{"formula": "monoclinic Mn6LuO12 (manganese lutetium oxide)", "sg": "P2_1/m, #11", "case": "pair of Lu_Mn and Mn_Lu antisite defects, charge: 0", "xc": "ML-DFT (r2SCAN)", "energy to exchange two nearby atoms [eV]": 1.6}